Estimates for ideal, clean interfaces

rhombohedral KLaS₂(0001) on a cubic Cs₂PbCl₆(110) substrate by estimated r2SCAN+rVV10 -> work per unit area to separate the interface into two free surfaces 0.37 J/m^2
R3m Sb2TeSe2(0001) on R-3m KPrO2(0001) by estimated r2SCAN+rVV10 -> work per unit area to separate the interface into two free surfaces 0.36 J/m^2